# Predictions of a model fitted to DFT for real and hypothetical materials (not calculations)

## Ga₃Al₂O₅F₅(1 0 0) surface (space group No. 129), from the bulk band edges
ML-DFT-HSE06 results
ionization potential (IP): 9.33 eV

## Rb₃Br₂Cl(1 1 2) surface (space group No. 123), from the bulk band edges
ML-DFT-HSE06 results
ionization potential (IP): 6.47 eV

## Hg₂LiBSe₄(1 1 0) surface (space group No. 31), from the bulk band edges
ML-DFT-HSE06 results
ionization potential (IP): 5.96 eV

## AgAl2AsTe2 (space group I-4m2), (116) surface, from the bulk band edges
ML-DFT-HSE06 results
ionization potential (IP): 5.36 eV

## NaCN(1 0 1) surface (space group No. 59), from the bulk band edges
ML-DFT-r2SCAN results
ionization potential (IP): 7.06 eV

## Ga₂CoSe₄(1 2 1) surface (space group No. 82), from the bulk band edges
ML-DFT-HSE06 results
ionization potential (IP): 6.68 eV

## Ga₄Eu₂O₉(1 0 0) surface (space group No. 55), from the bulk band edges
ML-DFT-r2SCAN results
ionization potential (IP): 5.78 eV

## SiAs₂(0 1 0) surface (space group No. 14), from the bulk band edges
ML-DFT-r2SCAN results
ionization potential (IP): 5.19 eV

## V₄Mg₃O₁₃(2 0 1̄) surface (space group No. 15), from the bulk band edges
ML-DFT-r2SCAN results
ionization potential (IP): 8.88 eV

## CoF·2H₂O(1 0 0) surface (space group No. 26), from the bulk band edges
ML-DFT-HSE06 results
ionization potential (IP): 6.24 eV

## Ba₆Si₂OS(0 1 0) surface (space group No. 14), from the bulk band edges
ML-DFT-HSE06 results
ionization potential (IP): 2.03 eV

## PtMgF₆(112̄6) surface (space group No. 148), from the bulk band edges
ML-DFT-r2SCAN results
ionization potential (IP): 9.30 eV

## CuMnAs₂O₈(0 1 1) surface (space group No. 11), from the bulk band edges
ML-DFT-r2SCAN results
ionization potential (IP): 8.07 eV

## SiMn₂O₄(2 0 3̄) surface (space group No. 15), from the bulk band edges
ML-r2SCAN+rVV10 results
ionization potential (IP): 5.14 eV

## C₁₀H₁₂TiN₆O₂ZnS₄(0 1 1) surface (space group No. 2), from the bulk band edges
ML-r2SCAN+rVV10 results
ionization potential (IP): 6.25 eV

## LaZn3CuS3 (space group C2/m), (60-1) surface, from the bulk band edges
ML-DFT-HSE06 results
ionization potential (IP): 4.60 eV

## In₃SbS₆(0 0 1) surface (space group No. 11), from the bulk band edges
ML-DFT-HSE06 results
ionization potential (IP): 6.72 eV

## CrFeBa₂O₅(1 1 0) surface (space group No. 74), from the bulk band edges
ML-DFT-r2SCAN results
ionization potential (IP): 3.87 eV

## PbMgTe₂O₆(3 0 1) surface (space group No. 19), from the bulk band edges
ML-DFT-HSE06 results
ionization potential (IP): 6.60 eV

## Cu₂Co₃Sr₂O₁₁(1 0 3) surface (space group No. 82), from the bulk band edges
ML-DFT-HSE06 results
ionization potential (IP): 6.61 eV

## NaZnAl2N3 (space group C2/m), (110) surface, from the bulk band edges
ML-DFT-HSE06 results
ionization potential (IP): 4.52 eV

## Cu2UO2(AsO4)2 (space group C2/m), (001) surface, from the bulk band edges
ML-DFT-r2SCAN results
ionization potential (IP): 7.34 eV

## MgSr₅O₆(1 3 1) surface (space group No. 12), from the bulk band edges
ML-r2SCAN+rVV10 results
ionization potential (IP): 3.93 eV

## Pr₄PS₃Cl₃(101̄0) surface (space group No. 186), from the bulk band edges
ML-DFT-HSE06 results
remark: 4f levels left out
ionization potential (IP): 5.63 eV

## VO (space group I4/mmm), (100) surface, from the bulk band edges
ML-DFT-r2SCAN results
ionization potential (IP): 2.40 eV

## BeZnSe₂(1 0 0) surface (space group No. 33), from the bulk band edges
ML-DFT-HSE06 results
ionization potential (IP): 6.34 eV

## NbLa₃O₇(1 0 1) surface (space group No. 63), from the bulk band edges
ML-DFT-HSE06 results
ionization potential (IP): 6.69 eV

## Co₃F₈(1 0 1̄) surface (space group No. 14), from the bulk band edges
ML-DFT-r2SCAN results
ionization potential (IP): 8.58 eV

## Ac₂Te₂O₇(2 1 1) surface (space group No. 227), from the bulk band edges
ML-DFT-HSE06 results
ionization potential (IP): 4.47 eV

## K3NbTeS3 (space group Pnma), (121) surface, from the bulk band edges
ML-DFT-HSE06 results
ionization potential (IP): 4.99 eV

## Ga₆Hf₃AmLiF₂₂(1 0 0) surface (space group No. 1), from the bulk band edges
ML-DFT-HSE06 results
ionization potential (IP): 5.76 eV

## Ba2MgF6 (space group Cmce), (110) surface, from the bulk band edges
ML-DFT-HSE06 results
ionization potential (IP): 8.43 eV